Predictions of a model fitted to DFT (not first-principles results):

crystal & space group & system & theory & remark & result \\
\hline
ZnInGaO4 & Cmcm & N on O's site & ML-hybrid DFT (HSE06) & further charges may be stable & trap level E$_t$ − E$_v$ (0/-) 1.14 eV \\
scandium molybdenum nitride (ScMo$_3$N$_6$) & P6$_3$22 & - & ML-DFT (PBEsol) & - & bulk elastic modulus 229 GPa \\
KNbO$_3$/SrSn$_{0.25}$Ti$_{0.75}$O$_3$ heterojunction on CaSnO$_3$(001) & - & - & an ML model of a dielectric-dependent hybrid+SOC & this method failed a lab check & CBO (SrSn$_{0.25}$Ti$_{0.75}$O$_3$ − KNbO$_3$) 0.78 eV \\
CdH29C22N13O6 & P2/m & - & ML-r2SCAN+rVV10 & - & CBM effective mass 6.9 m_e \\
lithium indium telluride (LiIn$_5$Te$_8$) & P$\bar{4}$2m & (112) surface plane, from the bulk band edges & ML-r2SCAN+rVV10 & - & valence band maximum below the vacuum level 5.59 eV \\
Fm-3m Ag(111) on P63/mmc K3Sb(10-10), fit 2 & - & - & ML-r2SCAN+rVV10 with HSE06 band edges & this method failed a lab check & φ$_{Bn}$ 0.15 eV \\
Sr2(OH)2ICl & P3m1 & (01-12) surface, from the bulk band edges & ML-DFT (r2SCAN) & - & valence band maximum below the vacuum level 5.43 eV \\
praseodymium palladium silicide (Pr$_2$PdSi) & P2$_1$/m & - & ML-DFT (r2SCAN) & - & G 26.8 GPa \\
intermetallic Zr$_2$TiNi & P4mm & - & ML-DFT (r2SCAN) & - & plasma frequency ω$_p$ 3.57 eV \\
a-Si$_{0.5}$Al$_{0.5}$O$_{0.7}$N$_{0.7}$ & - & - & ML-r2SCAN+rVV10 & a learned potential made the glass & formation energy E$_f$ -2.08 eV per atom \\
C10H12BrNO2 & P21 & - & ML-r2SCAN, quasi-harmonic to first order & - & r²SCAN orientation-averaged coefficient of linear thermal expansion at 300 K 23.5 ppm/K \\
titanium tantalum manganese nitride (Ti$_7$Ta$_8$MnN$_{16}$) & P$\bar{1}$ & (013) surface plane & ML-DFT (r2SCAN) & - & WF 3.19 eV \\
Ba$_2$Sr$_2$Si$_6$MoPd & C2 & - & ML-DFT (r2SCAN) & - & E$_{form}$ -0.51 eV per atom \\
film of Nb(110) (Im$\bar{3}$m) on Mg$_2$Si(110) (Fm$\bar{3}$m) & - & - & ML-r2SCAN+rVV10 with HSE06 band edges & this method failed a lab check & φ$_{Bn}$ 0.01 eV \\
β-Al0.75Ga1.25O3/β-In0.25Ga1.75O3 on β-Al0.25Ga1.75O3(010) & - & - & an ML model of a dielectric-dependent hybrid+SOC & this method failed a lab check & CBO (β-In$_{0.25}$Ga$_{1.75}$O$_3$ − β-Al$_{0.75}$Ga$_{1.25}$O$_3$) -1.04 eV \\
In0.625Al0.25Ga0.125As/In0.125Al0.0625Ga0.8125As0.3125P0.6875 on InP(001) & - & - & ML-HSE06+SOC & this method failed a lab check & VBO (In$_{0.625}$Al$_{0.25}$Ga$_{0.125}$As − In$_{0.125}$Al$_{0.0625}$Ga$_{0.8125}$As$_{0.3125}$P$_{0.6875}$) -0.07 eV \\
intermetallic ScNb$_3$Pt$_4$ & Pm & - & ML-DFT (r2SCAN) & - & plasma frequency ω$_p$ 3.63 eV \\
KMnF$_3$(100) (Pm$\bar{3}$m) on Ca$_2$GeO$_4$(101) (Pnma) & - & - & ML-r2SCAN+rVV10 & this method failed a lab check & work of separation 1.46 J/m^2 \\
Ca solute in Ti at 550 K & - & - & ML-DFT (r2SCAN) & - & GB segregation free energy -0.33 eV \\
potassium tin selenide (K$_2$SnSe$_2$) & P2$_1$/c & point defect $\mathrm{As_{Se}}$ & an ML model of the study of a defect (r2SCAN+rVV10, against HSE06's band edges, with one trapped carrier's self-interaction removed) & further charges may be stable & mid-gap defect formation energy in the most favourable chemical-potential limit 0.62 eV \\
intermetallic Ta$_6$Mo$_5$Pd(015) & Immm & - & ML-DFT (r2SCAN) & - & surface energy σ 3.02 J/m^2 \\
PtPd2 & Fm-3m & Pd and Pt on each other's sites, charge: 0 & ML-DFT (r2SCAN) & - & formation energy of a pair of neighbouring anti-site defects 0.19 eV \\
zirconium platinum silicide (ZrPtSi) & Pnma & (011) surface plane & ML-DFT (r2SCAN) & - & surface energy σ 2.26 J/m^2 \\
V6Mg5 & P63/mmc & - & ML-DFT (r2SCAN) & - & plasma frequency ω$_p$ 2.07 eV \\